Machine-learning estimates, not calculations

| crystal | functional | remark | work of separation W_sep [J/m2] |
|---|---|---|---|
| Fm-3m Th(110) on R-3m Sr2NI(10-14) | estimated r2SCAN+rVV10 | this method failed a lab check: work of separation | 1.1 |
| rhombohedral PtCoO2(0001)/tetragonal ZrSiS(001) interface | estimated r2SCAN+rVV10 | - | 3.3 |
| cubic TaN(100)/tetragonal HfSiS(001) interface | estimated r2SCAN+rVV10 | - | 1.3 |
| hexagonal AlB2(0001)/hexagonal Ru2B3(10-11) interface | estimated r2SCAN+rVV10 | - | 4 |
| Pnma Ni2Si(100) on P63/mmc Ti2GaN(0001) | estimated r2SCAN+rVV10 | - | 4.9 |
| hexagonal Dy(0001)/cubic NiAl(110) interface | estimated r2SCAN+rVV10 | - | 2.9 |
| P-6m2 WC(10-10) on P63/mmc Cd(10-11) | estimated r2SCAN+rVV10 | - | 1.8 |
| rhombohedral KTbS2(10-14)/tetragonal BaHfN2(001) interface | estimated r2SCAN+rVV10 | - | 1.1 |
| Pm-3m ZrIr3(111) on Pnma Ni2Si(001) | estimated r2SCAN+rVV10 | - | 4.6 |
| orthorhombic MgB7(010)/orthorhombic LaScO3(001) interface | estimated r2SCAN+rVV10 | - | 2.2 |
| I4/mmm In(110) on Pm-3m LuPd(100) | estimated r2SCAN+rVV10 | - | 2.6 |
| hexagonal Pt2B(0001)/hexagonal Ru(10-10) interface | estimated r2SCAN+rVV10 | - | 4.4 |
| P-3m1 PtTe2(0001) on Pm-3m PaIr3(100) | estimated r2SCAN+rVV10 | - | 2.2 |
| cubic Nb3Sn(110)/hexagonal Ta2GaC(0001) interface | estimated r2SCAN+rVV10 | - | 4.6 |
| Fd-3m La2Sn2O7(100) on R-3m NaLuS2(10-14) | estimated r2SCAN+rVV10 | - | 1.2 |
| Fm-3m Au(111) on P6/mmm NbAu2(10-10) | estimated r2SCAN+rVV10 | - | 3.9 |
| Zn(0001)/Nb2O5(100) (B-type pentoxide structure) | estimated r2SCAN+rVV10 | this method failed a lab check: a work of adhesion's change between two substrates | 0.6 |
| tetragonal Cu2ZnSiTe4(001)/cubic AlAs(110) interface | estimated r2SCAN+rVV10 | - | 0.5 |
| hexagonal YCuO2(11-20)/cubic NaBr(100) interface | estimated r2SCAN+rVV10 | - | 0.6 |
| P63/mmc Cr2AlC(10-10) on P-6m2 MoP(0001) | estimated r2SCAN+rVV10 | - | 3.2 |
| R-3c MgCO3(10-14) on P63/mmc SrAgP(0001) | estimated r2SCAN+rVV10 | - | 0.7 |
| I4/mmm In(110) on Fm-3m Cs2ZrCl6(100) | estimated r2SCAN+rVV10 | this method failed a lab check: work of separation | 0.2 |
| cubic ScB12(110)/cubic ScPtSb(110) interface | estimated r2SCAN+rVV10 | this method failed a lab check: work of separation | 2.7 |
| cubic Rh2P(110)/hexagonal Re(0001) interface | estimated r2SCAN+rVV10 | - | 4.2 |
| Pnma Nb2C(011) on Pm-3m ThTe(110) | estimated r2SCAN+rVV10 | - | 2.1 |
| cubic LaMg3(111)/orthorhombic ZrGe2(010) interface | estimated r2SCAN+rVV10 | - | 2.6 |
| tetragonal Pt2Si(100)/orthorhombic MoO3(100) interface | estimated r2SCAN+rVV10 | this method failed a lab check: work of separation | 0.7 |
| cubic ScAl3(110)/hexagonal Ti3Al(20-21) interface | estimated r2SCAN+rVV10 | - | 3.1 |
| cubic YB12(100)/orthorhombic Ba3GeO(010) interface | estimated r2SCAN+rVV10 | this method failed a lab check: work of separation | 1.6 |
| cubic K2SiF6(111)/rhombohedral GeSb2Te4(0001) interface | estimated r2SCAN+rVV10 | - | 0.2 |
| Fm-3m Ir(100) on R-3m TlErS2(0001) | estimated r2SCAN+rVV10 | this method failed a lab check: work of separation | 1.1 |
| cubic TiRe(100)/tetragonal SrHBr(001) interface | estimated r2SCAN+rVV10 | this method failed a lab check: work of separation | 0.6 |